Learned estimates of DFT results for known or invented materials (not simulated directly).

Calculations on monoclinic C7H6ClNO (P2_1/c) with ML-r2SCAN+rVV10 yield an electron band mass of 5.2 m_0.

Calculations on orthorhombic Hg(NH2)Cl (ammoniated mercury) (Pmma) with ML-r2SCAN+rVV10 yield a valence-band hole effective mass of 1.25 m_0.

Calculations on orthorhombic CePS (Pnma) with ML-r2SCAN+rVV10 yield a G of 50 GPa.

Calculations on crystalline Ti3Mo on amorphous HfO2 with 2 O/nm² between them with ML-DFT (r2SCAN) (remark: a learned potential made the glass) yield an unrelaxed W_sep of 3.90 J m-2.

With ML-r2SCAN+rVV10, we obtain for P42/mnm MgF2(101) on Fd-3m ZrW2(110), fit 2 (remark: this method failed a lab check) a work of separation of 1.30 J m-2.

Calculations on orthorhombic FePSe4 (I222) with ML-hybrid DFT (HSE06) yield an estimated band gap of 1.77 eV.

With ML-DFT (r2SCAN), we obtain for the (10-14) surface of FeZr2C3 (P63/mmc) a workfunction of 3.60 eV.

Calculations on a PdBi2 contact to GeSe monolayer with ML-r2SCAN+rVV10 with HSE06 band edges (remark: this method failed a lab check) yield an electron Schottky barrier of 0.73 eV.

With ML-hybrid DFT (HSE06), we obtain for orthorhombic Sc2Hf3Sb3 (Cmcm) an estimated band gap of 0.00 eV.

Calculations on the Au–In0.1875Al0.8125P heterointerface, strained to GaAs (001) with ML-HSE06+SOC (remark: this method failed a lab check) yield a barrier height for holes going from Au to In0.1875Al0.8125P of 0.52 eV.

With ML-r2SCAN with HSE06's shift, we obtain for non-crystalline silicon aluminum lanthanum oxide (Si0.58Al0.31La0.11O1.79) (remark: a learned potential made the glass; this method failed a lab check) an estimated Tauc band gap of 6.66 eV.

With ML-HSE06+SOC, we obtain for InP/AlAs0.4375Sb0.5625 on InP(110) (remark: this method failed a lab check) a barrier height for electrons going from InP to AlAs0.4375Sb0.5625 of 0.54 eV.